Estimated by a model fitted to DFT

ML-predicted HSE06 predicts that the Ta_Hf substitutional defect as a nearest neighbour of the Ag_Hf substitutional defect in monoclinic HfO2 (remark: shallow levels aren't counted) has a E_C − ε(0/-1) of 4.19 eV. ML-estimated HSE06 gives the 1NN complex of Si substituting for Ga with the Co interstitial in zinc-blende GaAs (remark: shallow levels aren't counted) a distance of the +2/0 level below the conduction band of 0.09 eV. ML-HSE06 predicts that substitutional I on the O site and As substituting for Mg on neighbouring sites in rock-salt MgO (remark: shallow levels aren't counted) has a distance of the 0/-2 level below the conduction band of 0.43 eV. surrogate HSE06 gives the Lu_Sn-Li_i complex in rutile SnO2 in P42/mnm (remark: shallow levels aren't counted) an energy of the +1/0 transition below the conduction band bottom of 2.48 eV. ML-estimated HSE06 gives the 1NN complex of Fe occupying one Ga site with an extra Na atom between lattice sites in hexagonal GaN (remark: shallow levels aren't counted) a +1/0 transition level relative to the CBM (downward) of 1.16 eV. surrogate HSE06 predicts that the 1NN complex of Se occupying one Si site with a single N interstitial in 4H-SiC in P63mc (remark: shallow levels aren't counted) has a depth of the 0/-1 level below the CBM of 0.61 eV. ML-estimated HSE06 predicts that a complex of S substituting for P and a vacancy on the P site in zinc-blende GaP in F-43m (remark: shallow levels aren't counted) has a transition level below conduction band (0/-1) of 0.51 eV. estimated HSE06 gives one Fe atom in place of a host Si atom paired with Ga occupying one N site at nearest-neighbour distance in sinoite (Si2N2O) (remark: shallow levels aren't counted) a charge transition level (-3/-4) below the conduction band minimum of 0.7 eV.